Learned estimates of DFT results for materials that may not exist (not simulated directly).

Compound  Symmetry  Method  Result
HfRuSi  P-62m  ML-DFT-r2SCAN  ħω_p 3.98 eV
V2NSn  P63/mmc  ML-r2SCAN, from the Fermi surface  average plasma frequency ωp 3.43 eV
NiPdPtZn  I-4m2  ML-DFT-r2SCAN  ħω_p 5.37 eV
PtIn5  I4/mcm  ML-DFT-r2SCAN  ħω_p 4.57 eV